Estimated by a model fitted to DFT

Formula; Functional; Remark; W_sep [J/m^2]
tetragonal PdHg(110)/C49 ZrSi2(021) interface; ML-r²SCAN+rVV10; -; 2.2
MAX-phase Zr2InN(10-10)/hexagonal GaN(10-10) interface; ML-r²SCAN+rVV10; this method failed a lab check: work of separation; 1.92
α-Ga(111)/hcp Os(10-11) interface; ML-r²SCAN+rVV10; -; 4.15
orthorhombic CaZrO3(001)/tetragonal RuIn3(101) interface; ML-r²SCAN+rVV10; -; 1
tetragonal Sr2Nb5O9(001)/orthorhombic Ni3B(010) interface; ML-r²SCAN+rVV10; -; 2.41
Cmcm CsCuO(110) on P63/mmc CuAlO2(11-20); ML-r²SCAN+rVV10; -; 0.47
Ce(001) on top of Nb2C(0001); ML-r²SCAN+rVV10; this method has passed no lab check, and failed one on pairs that react; 3.29
fcc Co(110)/tetragonal NbP(001) interface; ML-r²SCAN+rVV10; -; 4.17
B2 PrMg(100)/orthorhombic ScGe2(010) interface; ML-r²SCAN+rVV10; -; 2.83
antifluorite Ir2P(110)/tetragonal BaWO4(001) interface; ML-r²SCAN+rVV10; this method failed a lab check: work of separation; 0.65
CsCl-type TmTl(111)/orthorhombic CuTe(001) interface; ML-r²SCAN+rVV10; -; 1.54
hexagonal MoC(10-10)/cubic SrF2(111) interface; ML-r²SCAN+rVV10; this method failed a lab check: work of separation; 0.38